Estimates, from a fitted model

Columns: ML-estimated atomic volume [Å³]; ML-estimated thermal conductivity κ [W/(m K)]; ML-estimated melting point [K]; ML-estimated volume modulus [gigapascals]; ML-estimated nanoindentation hardness [GPa]
Rh₀.₂Ir₀.₈Si | 13.86 11.4 1875 223 10.0
K₄Ni₃As₄H₁₈O₂₄ | 10.84 1.43 803 35.9 1.62
SrBe₂Sb₂ (#164) | 23.4 6.9 1515 54 4.16
Cu₄CdTeCl₂O₇ | 14.67 2.13 1158 61 3.97
Na2Ag3P3S7 | 21.3 0.81 824 28.9 1.40
Ba₄In₂Bi₄S₁₃ | 27.1 0.57 1236 42.6 1.48
TbAs4HO12 | 12.77 3.27 1112 71 5.5
SrNi₃As | 15.89 13.9 1377 93 4.43
BiMnHSO₅ (#14) | 12.94 1.24 989 52 2.60
H₄Sb₂MoF₁₆ (#2) | 13.35 0.86 332 12.0 1.06
K₂La₂SiS₆ | 26.4 0.91 1409 30.3 2.24
NdFe₆Ge₆ | 14.31 3.22 1403 145 8.3
BiPH5CO7 | 10.85 1.06 643 31.1 1.66
Li5YbO3.9S0.1 | 9.85 5.0 1697 90 5.4
CaZnAsKO5 | 13.93 2.13 1394 67 4.72
F5O3Sr2VZn | 13.62 1.47 1235 74 3.88